Properties predicted by machine learning for known or invented materials (not first-principles results):

With ML-r2SCAN+rVV10, we obtain for Cs₁₄Tl₂Cd₇GeCl₃₂ (I4/mmm) (at 300 K) an isotopically pure lattice thermal conductivity of 0.40 W m⁻¹ K⁻¹.
Calculations on the InₓGa₁₋ₓAs (x = 0.5)/cadmium sulfide interface, strained to In₀.₁₂₅Ga₀.₈₇₅As (001) with ML-HSE06 with spin–orbit coupling (remark: this method failed a lab check) yield a ΔEc (second layer relative to the first layer) of -0.15 eV.
With ML-r2SCAN, we obtain for Ba₃Y₂Sb₄ (P1̄) a predicted Eg of 0.46 eV.
With ML-r2SCAN with HSE06's shift, we obtain for amorphous Al86Ni14 oxide (remark: a learned potential made the glass; this method failed a lab check) a predicted optical band gap Eg from the Tauc plot of 4.75 eV.
Calculations on Ni3SO6 (R-3) with ML-r2SCAN (remark: without LO-TO splitting) yield an ω_max(Γ) of 923 1/cm.
Calculations on C₃H₄KN₇O (P2₁) with ML-r2SCAN yield an effective mass (holes) of 12.8 m_e.
Calculations on the AlₓGa₁₋ₓN (x = 0.75)/MgₓZn₁₋ₓO (x = 0.1875) interface, strained to Mg₀.₃₁₂₅Zn₀.₆₈₇₅O (0001) with ML-HSE06 with spin–orbit coupling (remark: this method failed a lab check) yield a ΔEc (second layer relative to the first layer) of -0.98 eV.
Calculations on Pb3V on amorphous HfSiO4 with ML-r2SCAN (remark: a learned potential made the glass; this method failed a lab check) yield an effective work function of the metal on the dielectric of 4.25 eV.